Surrogate-model predictions

rutile SnO2, Mg on the Sn sublattice next to Ca on the Sn sublattice / surrogate HSE06 / pair binding energy at total charge -1 1.52 eV
diamond cubic Si, substitutional Sn on the Si site with a single Au atom replacing Si as its nearest neighbour / surrogate HSE06 / binding energy (positive if they attract) (between neutral defects) 0.22 eV
InGaZnO4 [P2/m], complex of a B atom occupying a Ga site and a Ga vacancy, an ordered alloy / estimated HSE06 / binding energy (positive if they attract) (B_Ga(0) + v_Ga(-2) → B_Ga–v_Ga(-2)) 0.53 eV
quartz-type GeO2, first-neighbour pair formed by C on the Ge sublattice and one P atom in place of a host Ge atom / ML-estimated HSE06 / pair binding energy at total charge +2 -0.18 eV
alpha-Ge, first-neighbour pair formed by one C atom in place of a host Ge atom and interstitial Na / ML-HSE06 / binding energy (positive if they attract) (C_Ge(0) + Na_i(+1) → C_Ge–Na_i(+1)) -0.13 eV
wurtzite AlN, first-neighbour pair formed by one Zn atom in place of a host Al atom and interstitial Cl / estimated HSE06 / neutral-state association energy 3.4 eV
zinc-blende GaAs, K in place of one Ga atom paired with a N interstitial / surrogate HSE06 / reaction energy gain for K_Ga(0) + N_i(+1) → K_Ga–N_i(+1) 0.79 eV
α-quartz SiO2, 1NN complex of Sn substituting for Si with substitutional Sn on the Si site / ML-HSE06 / complex binding energy with E_F at the valence band's top -0.09 eV
wurtzite GaN, first-neighbour pair formed by the Sn-on-Ga substitution and the Be interstitial / ML-HSE06 / complex binding energy with E_F at the conduction band's bottom 0.06 eV
sphalerite (ZnS), substitutional N on the S site in the first coordination shell of an interstitial O atom / estimated HSE06 / fixed-charge binding energy for N_S(-1) + O_i(0) → N_S–O_i(-1) 0.66 eV
C [Fd-3m], complex of P substituting for C and an extra, interstitial F atom / ML-predicted HSE06 / equilibrium binding energy at mid-gap 0.97 eV
polar orthorhombic HfO2, one Co atom in an interstitial position paired with a single Sr atom replacing Hf at nearest-neighbour distance / surrogate HSE06 / association energy for Sr_Hf(-2) + Co_i(+1) → Sr_Hf–Co_i(-1) 0.72 eV
HfZrO4 [Pc], first-neighbour pair formed by a single Sc atom replacing Zr and a vacancy on the Zr sublattice, an ordered alloy / ML-HSE06 / binding energy of the pair in charge state 0 0.74 eV
θ-Al2O3 [C2/m], Ni on Al's site next to W on Al's site / ML-estimated HSE06 / binding energy (positive if they attract) (Ni_Al(-1) + W_Al(+2) → Ni_Al–W_Al(+1)) 1.09 eV
4H-SiC, Si replacing a C atom beside In replacing a Si atom / ML-predicted HSE06 / binding energy (positive if they attract) (In_Si(0) + Si_C(0) → In_Si–Si_C(0)) 0.69 eV
zinc blende SiGe [No. 216], B replacing Ge neighboring a vanadium interstitial defect, ordered arrangement of the alloy atoms / surrogate HSE06 / binding energy (positive if they attract) (Fermi level at the conduction band's bottom) 0.3 eV
β-Si3N4, Te_N-V_Si pair / ML-estimated HSE06 / binding energy with pair and constituents neutral 9.72 eV
wurtzite ZnO, interstitial Ni atom and F occupying one O site side by side / ML-HSE06 / association energy for F_O(+1) + Ni_i(+2) → F_O–Ni_i(+3) -1.21 eV
Cu2O [Pn-3m], nearest-neighbour pair of Na occupying one Cu site and Ga on the Cu sublattice / ML-estimated HSE06 / fixed-charge binding energy for Ga_Cu(+1) + Na_Cu(0) → Ga_Cu–Na_Cu(+1) 0.14 eV
rhombohedral LaAlO3, Li occupying one Al site adjacent to Ga substituting for La / ML-predicted HSE06 / charge-neutral pair binding energy 0.84 eV
hexagonal BN, Ca on the B site next to Ge in place of one B atom / ML-HSE06 / binding energy for Ca_B(-1) + Ge_B(-1) → Ca_B–Ge_B(-2) -0.09 eV
MgO [Fm-3m], 1NN complex of the P-on-O substitution with one Zn atom in place of a host Mg atom / ML-predicted HSE06 / reaction energy gain for P_O(+4) + Zn_Mg(+1) → P_O–Zn_Mg(+5) 0.93 eV
β-Ga2O3 [C2/m], Cr_i interstitial beside indium in place of one gallium atom / ML-predicted HSE06 / neutral binding energy 0.11 eV